# ML estimates for known or invented materials (not simulated directly)

Crystal; Space group; Method; Elastic tensor component C33 [GPa]
Ca4LaIn5 intermetallic; P4/mmm, no. 123; ML-r²SCAN; 53
potassium scandium cadmium fluoride (K2ScCd2F9); P63/mmc, no. 194; ML-r²SCAN; 82
CsAsO2(SeO3); P21, no. 4; ML-r²SCAN; 35
Ca2Cu3O4F2; I4/mmm, no. 139; ML-r²SCAN; 88
Cd2CuO2F2; I4/mmm, no. 139; ML-r²SCAN; 170
Hg2SnSiP4; I-4, no. 82; ML-r²SCAN; 101
Sr8PdN4; R-3m; ML-r²SCAN+rVV10; 59
gadolinium scandium oxide (GdSc3O6); P63/m, no. 176; ML-r²SCAN; 274